Estimates, from a fitted model

For each compound: ML-estimated band gap E_g [eV]; ML-estimated elastic modulus E [gigapascals]
GaAs0.97P0.03: 1.44, 112
K3GdP2S8: 3.24, 27.2
H3In3N2: 1.96, 50
Bi2Se6SnTl2: 0.47, 40.5
La3NdO9P2S2: 3.94, 116
CsLa2O6Ta: 4.53, 109
Gd2GeBeO6: 5.90, 201
Bi5FeNa2O10: 2.22, 68
Ni0.28Mg0.72GeO3: 4.39, 198
Ca3In2O16Sb4: 3.92, 188
Ag5BiSe4 (Cmc21): 0.73, 35.9
Cd6Hg3Sn3Te4O8: 1.24, 48.3
Ag1.97K0.03Ta4O11: 3.69, 131
Na4TiSe3.4S0.6: 2.11, 24.7
BaCdO8Se2: 4.24, 61
Cl4GaI: 2.83, 13.4
AsS2TeYb: 1.03, 51
C7H5Cl1.3I0.7FN2O3: 3.11, 16.7
In2S2.9O0.1: 2.11, 61
Bi2Te1.2S1.8: 0.27, 48.9
Cs0.04Rb1.96LiLaB2O6: 5.59, 62
AgCo3Nb6O20Tl: 2.26, 153
Zn0.69Hg0.31Se: 1.30, 62
Nd0.5Sm0.5N: 1.31, 210
Na2Al2SiS6: 4.02, 36.5
As2Cd4F3: 1.44, 60
O6TeTl2: 2.07, 129
Cs3Ta4Bi5Te4O27: 3.32, 97
HfSn4N3I11: 1.59, 21.4
Ba3.97Ca0.03OBr6: 5.64, 33.3
SbTe3Tl3: 0.71, 18.0
As2EuMg2 (P-3m1): 1.17, 88